Within ML-DFT-r2SCAN, monoclinic ZrTiWN$_{4}$ in #10 is found to have a K$_{0}$ of 257 GPa.